Formula, Symmetry, Method, Shear modulus μ [GPa]
Cu₂Rh₄Re, "Cmmm, no. 65", ML-r²SCAN, 117
Zn₃La₅P₃O₅I₂, "P4/nmm, no. 129", ML-r²SCAN, 28.7
CoDy₂S, "Cmcm, no. 63", ML-r²SCAN, 47.1
Fe₂TaB₄, "Fd3̄m, no. 227", ML-r²SCAN, 188
Ga₃Hf₆P₃C₁₀, "P6₃22, no. 182", ML-r²SCAN, 132
Bi₂Ir, "P2₁/c, no. 14", ML-r²SCAN+rVV10, 59
MgSr₄O₅, "I4/m, no. 87", ML-r²SCAN+rVV10, 60
Ba₂Sr₇MgB₂Pd₂Pt₆, "Pbam, no. 55", ML-r²SCAN, 22.0
AuVZr₂N, "P4/mmm, no. 123", ML-r²SCAN, 94
U₄CoRa₂₃O₃₂, "Cm, no. 8", ML-r²SCAN, 28.5
Mg4Pd2Bi3, P-1, ML-r²SCAN, 16.5
Ga₂Cu₂Mg₃Sr, "P3m1, no. 156", ML-r²SCAN, 34.0
Sr₃Sb₄Ru₂O₁₂, "P3̄m1, no. 164", ML-r²SCAN, 33.2
Mn₄Ni₃CaO₁₂, "Im3̄, no. 204", ML-r²SCAN+U, 128
BaPd2BiAs, P21/m, ML-r²SCAN, 23.4
PdNi₂F₈, "C2/m, no. 12", ML-r²SCAN+U+rVV10, 33.0